Values estimated by a neural network for known or invented materials (not simulated directly).

monoclinic Y$_{3}$ZnGe$_{3}$ (C2/m, #12); ML-DFT (r2SCAN); opaque-surface solar absorptance α$_{sol}$ 50.4 %
hexagonal Sc$_{5}$Co$_{3}$F$_{12}$ (P-62m, #189); ML-r2SCAN+U; spin polarization P at the Fermi energy -93 %
triclinic PtRuP$_{2}$O$_{7}$ (P1, #1); ML-hybrid DFT (HSE06); electronic polarizability 15.8 Å³ per formula unit
Nb3N (Pmn21); ML-DFT (r2SCAN); density of states at the Fermi energy 0.386 per eV per atom
orthorhombic ZrO(NO$_{2}$)$_{2}$ (Imm2, #44); ML-r2SCAN+rVV10; volume 14.2 Å^3/atom
tetragonal V$_{2}$ZnSi$_{2}$ (P4/mbm, #127); ML-DFT (r2SCAN); Fermi velocity v$_{F}$ (rms) 2.37 ×10⁵ m/s
rhombohedral TiNiIr$_{3}$Pt$_{2}$ (R-3c, #167); ML-DFT (r2SCAN); phonon free energy at 100 K 23.8 meV atom⁻¹
monoclinic PdGeSeS$_{2}$ (C2/m, #12), temperature: 300 K; ML-r2SCAN+rVV10; percentage of lattice thermal conductivity from wave-like tunnelling 0.6